Estimates, from a fitted model

For each compound: ML-estimated characteristic Debye temperature [K]; ML-estimated volume modulus [gigapascals]; ML-estimated heat of formation [eV per atom]; ML-estimated atomic volume [Å³]; ML-estimated highest optical phonon frequency [cm-1]
SPZr: 438 120 -1.47 17.52 400
SbW3: 274 230 0.24 16.63 230
Nd5Co19Ge6: 329 130 -0.37 14.70 290
Ce1.6Sb0.4RhIn8: 215 71 -0.48 24.2 190
BaCuTe2: 191 41 -1.05 29.7 170
Mg0.129Mn2.021B2Ir5: 301 270 -0.35 12.44 510
SrSi12Pt4: 300 140 -0.44 16.45 420
Na2LiAl3Te6: 179 25 -0.84 28.7 370
GdP2: 345 80 -1.18 20.4 410
PdBi0.53Pb1.47: 157 72 -0.26 24.0 150
NbNiGe: 392 180 -0.52 14.18 300
half-Heusler PrPdBi: 215 80 -1.06 25.8 140
DyRh3Si: 344 170 -0.93 15.65 370
Dy2Y2SnO8: 461 160 -3.49 13.70 700
KCdAs: 217 31 -0.50 27.7 180
BPtS: 370 160 -0.38 13.62 960
Zr0.04Nb0.96C0.98: 776 300 -0.73 11.15 590
Ta3.18Sb0.82: 252 180 -0.17 18.54 220
Nb3Ga0.1Sn0.9: 241 160 -0.18 18.37 220
CsSmTeSe: 177 32 -1.80 36.6 160
Al0.9696Ga0.0404Li0.495Ag0.495: 363 73 -0.21 16.06 380
Zr2Ge0.87Mn0.13: 342 120 -0.73 19.79 270
In3Pd: 209 77 -0.38 21.6 170
rhombohedral Zn3Al2Se3O12 (space group R-3): 398 70 -1.83 12.43 890
Mn2Ti0.7V0.3Ge: 477 140 -0.42 13.48 330
Tm2Ru2C3: 354 170 -0.47 13.70 940
hexagonal Tb2Fe3Cu9P7 (space group P-6): 360 130 -0.55 13.83 370
LuTi6Ge6: 460 130 -0.73 16.64 350
Al2.61Ti0.03GeO2: 494 100 -1.80 14.81 650
ScPtSi: 312 160 -1.20 16.27 380
Ti3AlLaAs: 351 100 -0.72 19.78 360
Al2.9Ga0.1Sc: 587 90 -0.48 17.26 340